# Neural-network predictions

Calculations on O5 Si1 W1(001) (P4/n) with ML-r²SCAN+U+rVV10 yield an ionization potential (IP) of 8.9 eV.